Values estimated by a neural network for possibly hypothetical materials:

formula & functional & unrelaxed work of separation [J/m²] \\
\hline
1L-Bi$_2$Se$_3$/vanadium disulfide interface & ML-r2SCAN+rVV10 & 0.27 \\